Machine-learning estimates, not calculations

compound; symmetry; system; functional; remark; result
SiC; -; substitutional Re on the Si sublattice diffusing with a Si vacancy carrying total charge -1, 4H; surrogate HSE06; -; migration barrier 4.4 eV
silicon; -; S substituting for Si paired with an extra, interstitial Ni atom; estimated HSE06; -; binding energy (positive if they attract) (S_Si(0) + Ni_i(0) → S_Si–Ni_i(0)) 0.43 eV
bulk hexagonal BN; -; +3 state of interstitially diffusing Co; ML-estimated r2SCAN; -; migration barrier 0.84 eV
fluorite CaF2; -; Ni_Ca substitutional defect with K on the Ca sublattice as its nearest neighbour; estimated HSE06; shallow levels aren't counted; location of ε(0/-1) above the valence band edge 1.91 eV
baddeleyite-type HfO2; -; interstitial N atom paired with Ba occupying one Hf site at nearest-neighbour distance; surrogate HSE06; -; charge-neutral pair binding energy 3.23 eV
α-quartz SiO2; -; nearest-neighbour configuration of the Si monovacancy and Ca substituting for Si; ML-predicted HSE06; -; energy released by the reaction Ca_Si(+2) + v_Si(0) → Ca_Si–v_Si(+2) 4.36 eV
alpha-Al2O3; R-3c; nearest-neighbor pair of nitrogen substituting for oxygen and copper replacing an aluminum atom; surrogate HSE06; -; binding energy associated with Cu_Al(-1) + N_O(0) → Cu_Al–N_O(-1) 0.77 eV
Hf0.5Zr0.5O2 in hafnia's polar orthorhombic form, with Hf and Zr in alternate (001) planes; -; Al on Hf's site next to interstitial Cr; ML-predicted HSE06; -; energy lowering upon pairing, Al_Hf(+1) + Cr_i(+4) → Al_Hf–Cr_i(+5) 2.24 eV
Si2N2O; Cmc21; Ti interstitial carrying total charge 0, orthorhombic; ML-r2SCAN; -; long-range migration barrier 0.86 eV
ceria (CeO2); Fm-3m; extra N atom between lattice sites adjacent to Cr at an interstitial site; surrogate HSE06; shallow levels aren't counted; ε(+3/+2) referenced to the valence band edge 1.82 eV
monoclinic ZrO2; P21/c; Ba_Zr-Na_i pair; estimated HSE06; shallow levels aren't counted; +1/-1 transition level relative to the CBM (downward) 3.76 eV
ZnO; -; +3 state of Co_int, wurtzite; surrogate r2SCAN; -; migration barrier 1.23 eV
Ge-I; -; Sn_Ge-Sr_Ge complex; surrogate HSE06; -; binding energy (attraction positive) for Sn_Ge(0) + Sr_Ge(-1) → Sn_Ge–Sr_Ge(-1) 0.09 eV
beta-Ga2O3; C2/m; nearest-neighbor pair of Se replacing an O atom and Ca in place of one Ga atom; estimated HSE06; shallow levels aren't counted; +4/+3 charge-state transition energy above the VBM 0.61 eV
bixbyite Sc2O3; -; substitutional Li on the Sc site with substitutional Ta on the Sc site as its nearest neighbour; surrogate HSE06; -; neutral-state association energy 8.25 eV
wurtzite GaN; P63mc; vacancy of N next to interstitial Ga; surrogate HSE06; -; binding energy when E_F lies at the valence band's top -0.69 eV
Cu2O; Pn-3m; mobile interstitial Au, q = +1, cuprite; ML-predicted r2SCAN; -; migration barrier 0.47 eV
CdTe; -; C_Te-V_Te pair with charge +2, zinc-blende; estimated r2SCAN; -; hopping barrier for long-range diffusion 1.41 eV
NiSi2; -; Cl_Si–V_Si pair, fluorite-type; estimated r2SCAN; -; migration barrier 1.55 eV
zinc-blende GaAs; -; defect pair of vanadium at an interstitial site and Ba at the Ga position; ML-HSE06; shallow levels aren't counted; (0/+) level's depth below the conduction band minimum 0.63 eV
In2O3; Ia-3; 0 state of Pd(i), bixbyite; ML-estimated r2SCAN; -; migration barrier 0.8 eV
crystalline InGaZnO4, with Ga and Zn ordered in rows; -; Al_Zn-Te_O pair; surrogate HSE06; -; binding energy for Al_Zn(+1) + Te_O(0) → Al_Zn–Te_O(+1) 0 eV
zinc-blende InP; -; substitutional magnesium on the indium sublattice next to tantalum replacing an indium atom; surrogate HSE06; -; association energy for Mg_In(-1) + Ta_In(+2) → Mg_In–Ta_In(+1) 0.55 eV
2H-AlN; -; As-on-N substitution with the Cr_i defect as its nearest neighbour; estimated HSE06; -; binding energy (Fermi level at the conduction band's bottom) 0.67 eV